{"formula": "W", "sg": "Im-3m, #229", "case": "Se as a dilute alloying solute", "xc": "ML-r2SCAN", "solution energy relative to the elemental solute [eV]": 3.00}
{"formula": "alpha-Cr", "case": "Au as a dilute alloying solute", "xc": "ML-r2SCAN", "solution energy relative to the elemental solute [eV]": 1.01}
{"formula": "fcc Ag", "case": "Sn as a dilute alloying solute", "xc": "ML-r2SCAN", "solution energy relative to the elemental solute [eV]": 0.04}
{"formula": "face-centered cubic Rh", "case": "V as a dilute alloying solute", "xc": "ML-r2SCAN", "solution energy relative to the elemental solute [eV]": -1.73}
{"formula": "bcc Nb", "case": "Se as a dilute alloying solute", "xc": "ML-r2SCAN", "solution energy relative to the elemental solute [eV]": -0.81}
{"formula": "Sb", "sg": "R-3m, #166", "case": "Hf as a dilute alloying solute", "xc": "ML-r²SCAN+rVV10", "solution energy relative to the elemental solute [eV]": 0.71}
{"formula": "Ir", "sg": "Fm-3m, #225", "case": "Mo as a dilute alloying solute", "xc": "ML-r2SCAN", "solution energy relative to the elemental solute [eV]": -1.18}